Rough figures, taken from calculations and perturbed at random

compound  symmetry  case  theory  remark  result
sinoite (disilicon dinitride oxide)  -  Al–vacancy complex (AlSi–VN)  approximate HSE06  Al_Si–v_N can rearrange into a lower defect; v_N(0) can rearrange into a lower defect; v_N can rearrange into a lower defect  association energy (> 0 is attractive) for Al(Si)⁻ + V(N)⁰ -> (Al(Si)–V(N))⁻ 0.33 eV
cubic yttria  Ia-3, no. 206  Ge–Ge complex (GeY–GeY)  approximate HSE06  -  association energy (> 0 is attractive) for Ge(Y)⁺ + Ge(Y)⁺ -> (Ge(Y)–Ge(Y))²⁺ 0.02 eV